- MgCu4F12 (Im-3): ML-r2SCAN imaginary part of the interband dielectric function at 1 eV 2.19
- YScCu2Sb4 (P4mm): ML-r2SCAN imaginary part of the interband dielectric function at 1 eV 18.0
- La4Nb3Si3H3 (Cmcm): ML-r2SCAN imaginary part of the interband dielectric function at 1 eV 24.6
- Pu6Zn6Si5P10Pt3 (P1): ML-r2SCAN imaginary part of the interband dielectric function at 1 eV 16.4
- BaMg2GeIn (I4mm): ML-r2SCAN imaginary part of the interband dielectric function at 1 eV 13.0
- CaSc5B8Sb4As3 (Cmm2): ML-r2SCAN imaginary part of the interband dielectric function at 1 eV 13.0
- MgAlSn2 (Cmmm): ML-r2SCAN imaginary part of the interband dielectric function at 1 eV 42.0
- Pd8AuSi2 (Immm): ML-r2SCAN imaginary part of the interband dielectric function at 1 eV 41.7